Surrogate-model predictions for possibly hypothetical materials (not simulated directly):

Within ML-r²SCAN, Hf3Zr3Te2O16 (space group Cm, no. 8) is found to have a bulk modulus B of 114 GPa. Within ML-r²SCAN, the interface between Mn5Si3 and AlGaN2(10-10) is found to have an interfacial energy σ of 3.2 J/m^2.